Crystal & Space group & Case & Functional & Remark & Result \\
\hline
La$_3$ZrBiSb$_2$Te & P2/m & - & ML-r²SCAN+rVV10 & - & real part ε$_1$ of the complex permittivity for 633 nm light 9 \\
Sr$_5$As$_2$P$_6$ & C2/m & - & ML-r2SCAN meta-GGA & - & speed of longitudinal sound waves 5.0 km/s \\
LaHf$_2$ZrFeNiMo$_2$ & P3 & - & ML-r2SCAN meta-GGA & - & shear wave velocity 2.1 km/s \\
Ba2CuWO6 & Cmc21 & - & ML-r²SCAN+U & - & magnon bandwidth 22 meV \\
CsIn$_2$Br$_3$ & Cmcm & - & ML-r²SCAN+rVV10 & - & density ρ 4.3 g/cm3 \\
NiGaSb & Pnma & - & ML-r2SCAN meta-GGA & - & Fermi-level density of states 0.37 per eV per atom \\
MgWO$_3$(TeO$_3$) & R3 & - & ML-HSE06 hybrid DFT & - & predicted SOC-corrected band gap 4.4 eV \\
CaSn2GeSe3S3 & P-1 & - & ML-r²SCAN+rVV10 shifted to the HSE06 gap & - & refractive index n (λ → ∞) 2.9 \\
SrAg$_4$Sb$_2$ & Cc & - & ML-r2SCAN meta-GGA & - & energy of the lowest-lying plasmon 11 eV \\
C$_{10}$H$_{10}$AgBF$_4$Nb$_4$O & P2$_1$2$_1$2 & - & ML-r²SCAN+rVV10 shifted to the HSE06 gap & - & absorption threshold for vertical transitions at α = 10 μm⁻¹ 2.9 eV \\
Mg$_2$PdAs$_2$ & P6$_3$mc & - & ML-r2SCAN meta-GGA & - & A$_U$ 0.7 \\
film of cubic MgAu(110) on orthorhombic Ta$_3$N$_5$(001) & - & - & ML-r²SCAN+rVV10 & - & shortest interfacial contact distance 2.1 Å \\
BaSi4Bi2O12 & I4/m & - & ML-r²SCAN+U and HSE06 & - & highest polar longitudinal optical phonon frequency 1127 cm⁻¹ \\
InGa2La2 & P4/mbm & - & ML-r2SCAN meta-GGA & - & small-sphere absorption in water over the 400–700 nm range 15 μm²/μm³ \\
CaGe$_3$S$_4$ & Pm & - & ML-r²SCAN+rVV10 & - & hole effective mass along the c axis 0.8 m_e \\
YCZn & Pmmm & - & ML-r2SCAN meta-GGA & - & bare Drude plasma energy 4.2 eV \\
In(101) deposited on TiAl-terminated Ti$_3$AlN(111) & - & - & ML-r²SCAN+rVV10 & this method failed a lab check & wetting angle 0 degrees \\
NiPd$_5$ & Amm2 & - & ML-r2SCAN meta-GGA & - & ρλ product along the best axis 7 ×10⁻¹⁶ Ω m² \\
AgInGeS4 & I-4 & at 300 K & ML-r²SCAN+rVV10 & - & c-axis phonon thermal conductivity k$_{ph}$ 2.0 W/m·K \\
YAg$_3$Pd$_3$O$_8$ & R$\bar{3}$m & - & ML-r²SCAN+rVV10 & - & Poisson ratio 0.40 \\
Sc$_6$Si$_2$Pd & P$\bar{6}$2m & - & ML-r2SCAN meta-GGA & - & phonon contribution to the Helmholtz free energy (T = 50 K) 34 meV per atom \\
V5W2Rh & I4/mmm & - & ML-r2SCAN meta-GGA & - & −ε′/ε″ (633 nm) 0.2 \\
Ta3TiAu & P-1 & - & ML-r2SCAN meta-GGA & - & imaginary part of the dielectric constant due to interband transitions at 2 eV 22 \\
Li(110) deposited on MgO(001) & - & - & ML-r²SCAN+rVV10 & this method failed a lab check & work of adhesion W$_{ad}$ (at most 2γ_metal) 0.6 J m⁻² \\